Estimates, from a fitted model

Columns: ML-estimated room-temperature thermal conductivity [W/mK]; ML-estimated atomic volume [Å³]
Zn<sub>0.7</sub>Be<sub>0.3</sub>Se is 5.3 20.9
K<sub>3</sub>InP<sub>2</sub> is 1.52 31.5
Gd<sub>2</sub>Si is 3.70 26.2
K2Te5 is 0.86 37.2
DyCrSb is 2.97 22.3
BaSnP2 is 2.68 28.7
Pd<sub>2</sub>C is 26.2 12.29
Rb<sub>3</sub>FeAg<sub>27</sub>Te<sub>16</sub> is 0.249 25.3
K<sub>3</sub>ZrH<sub>2</sub>TeO<sub>5</sub>F<sub>5</sub> is 1.02 14.69
Tb<sub>2</sub>Fe<sub>2</sub>CoO<sub>7</sub> is 3.55 11.59
TlPS2 is 1.13 25.1
La<sub>2</sub>Sn<sub>2</sub>S<sub>7</sub> is 1.02 23.0
ZnCr1.98In0.02Se4 is 3.01 20.8
BSbSe<sub>3</sub> is 1.39 24.4
Pt<sub>3</sub>AsPO<sub>7</sub> is 6.0 13.53
Ba<sub>9</sub>Fe<sub>4</sub>Ni<sub>2</sub>Te<sub>6</sub>Se<sub>11</sub> is 0.85 29.5